formula	space group	functional	result
LuH2Br	#166	ML-HSE06	electronic polarisability 9 Å³ per formula unit
Ba4RhIr2O10	#36	ML-r2SCAN	elastic stiffness constant C66 44 GPa